Output of a DFT surrogate for materials that may not exist (not calculations)

Cu<sub>3</sub>ScSe<sub>3</sub> (R-3) by ML-G0W0 with spin-orbit coupling => estimated E<sub>g</sub> 1.35 eV
CaSbIr<sub>2</sub> (P4/mmm) by ML-DFT (PBEsol) => formation enthalpy -0.30 eV per atom
Ba5SrPt3 (P2/m) by ML-DFT (r2SCAN) => incompressibility 19.4 GPa
BaSi2PN5 (Pbam) by ML-r²SCAN+rVV10 => estimated E<sub>g</sub> 3.57 eV
Sr<sub>6</sub>Mg<sub>2</sub>N (Fm-3m) by ML-DFT (r2SCAN) => bulk resistivity at room temperature 47 μΩ·cm
BaYGe<sub>2</sub> (P2<sub>1</sub>/m), (001) slab by ML-DFT (r2SCAN) => vacuum work function 1.94 eV
Sr2Zn4CSi3 (P-4m2), Si and Zn on each other's sites, charge: 0 by ML-DFT (r2SCAN) => formation energy of a pair of neighbouring anti-site defects -0.06 eV
ZrRh<sub>3</sub> contact on O-terminated diamond(111) by ML-DFT (r2SCAN) => interfacial energy γ -3.42 J/m²